Estimated by a model fitted to DFT

{"formula": "TiS2(0001) covered by AlAs(100)", "xc": "estimated r²SCAN+rVV10", "work of interfacial separation [J/m²]": 0.68}
{"formula": "P21/c MoO2(010) on C2/c Nb2O5(100)", "xc": "estimated r²SCAN+rVV10", "remark": "this method failed a lab check: work of separation", "work of interfacial separation [J/m²]": 1.17}
{"formula": "RbSmS2(10-14) covered by cubic GeTe(110)", "xc": "estimated r²SCAN+rVV10", "work of interfacial separation [J/m²]": 0.45}
{"formula": "Au(111) covered by Li(110)", "xc": "estimated r²SCAN+rVV10", "work of interfacial separation [J/m²]": 2.36}
{"formula": "HfSi(110) covered by WC(10-11)", "xc": "estimated r²SCAN+rVV10", "work of interfacial separation [J/m²]": 3.57}
{"formula": "Ti8C5(0001) covered by NdTe(100)", "xc": "estimated r²SCAN+rVV10", "work of interfacial separation [J/m²]": 2.12}
{"formula": "Pb(111)/ScPO4(100) interface", "xc": "estimated r²SCAN+rVV10", "remark": "this method failed a lab check: a work of adhesion's change between two substrates", "work of separation (WoS) [J/m²]": 0.36}
{"formula": "PdTe2(0001) covered by Mo2B(211)", "xc": "estimated r²SCAN+rVV10", "work of interfacial separation [J/m²]": 2.17}
{"formula": "R-3m KErS2(10-14) on F-43m GaSb(110)", "xc": "estimated r²SCAN+rVV10", "work of interfacial separation [J/m²]": 0.43}
{"formula": "Pm-3m ErMg(110) on Pnma LaGaO3(001)", "xc": "estimated r²SCAN+rVV10", "remark": "this method failed a lab check: work of separation", "work of interfacial separation [J/m²]": 2.72}
{"formula": "I41/a BaWO4(001) on Amm2 BaTiO3(100)", "xc": "estimated r²SCAN+rVV10", "work of interfacial separation [J/m²]": 1.18}
{"formula": "LiRhO2(0001) covered by BaPbO3(110)", "xc": "estimated r²SCAN+rVV10", "work of interfacial separation [J/m²]": 1.07}